# Output of a DFT surrogate for possibly hypothetical materials

Hg0.5Zn0.0625Mg0.4375S0.4375Te0.5625/InP on InP(001) by ML-HSE06 + SOC (remark: this method failed a lab check) → hole barrier from the first layer into the second 0.28 eV